Estimates for ideal, clean interfaces

Ima2 Ba2In2O5(100) covered by F-43m AlSb(100) by surrogate r2SCAN+rVV10 → work of separation per unit area 4.1 J/m2
I-42d CuGaS2(101) covered by P2_1/c Ca3WO6(001) by surrogate r2SCAN+rVV10 → work of separation per unit area 1.24 J/m2
Fd-3m ZrW2(111) covered by P6_3/mmc V2AlC(0001) by surrogate r2SCAN+rVV10 → work of separation per unit area 5.54 J/m2
Pm-3n V3Si(110) on Fm-3m SrO(100) by surrogate r2SCAN+rVV10 (remark: this method failed a lab check: work of separation) → work of separation per unit area 1.51 J/m2
Pm-3n W(100) covered by Pnma Ni3B(001) by surrogate r2SCAN+rVV10 → work of separation per unit area 5.67 J/m2
P6_3/mmc WSe2(0001) covered by P6_3/mmc ScAl3C3(0001) by surrogate r2SCAN+rVV10 → work of separation per unit area 1.18 J/m2
R-3c AlF3(01-12) covered by P6_3/mmc MoTe2(0001) by surrogate r2SCAN+rVV10 → work of separation per unit area 0.2 J/m2
Fm-3m AgBr(110) covered by Cmcm YGe(010) by surrogate r2SCAN+rVV10 (remark: this method failed a lab check: work of separation) → work of separation per unit area 1.43 J/m2
I-4 BAsO4(100) covered by Fd-3m HfMo2(111) by surrogate r2SCAN+rVV10 (remark: this method failed a lab check: work of separation) → work of separation per unit area 3.68 J/m2
Pm-3m MgAu(110) on Fm-3m LaP(100) by surrogate r2SCAN+rVV10 (remark: this method failed a lab check: work of separation) → work of separation per unit area 1.15 J/m2
Cmcm NbB(111) covered by I4/mcm Ta2B(101) by surrogate r2SCAN+rVV10 → work of separation per unit area 7.84 J/m2
Pm-3n Nb3Ge(111) on R-3m KLaO2(0001) by surrogate r2SCAN+rVV10 (remark: this method failed a lab check: work of separation) → work of separation per unit area 0.51 J/m2